Surrogate-model predictions

[ML-HSE06] monoclinic HfO2, Cu interstitial next to a Mn interstitial: binding energy (positive if they attract) (Cu_i(+2) + Mn_i(+3) → Cu_i–Mn_i(+5)) = -0.94 eV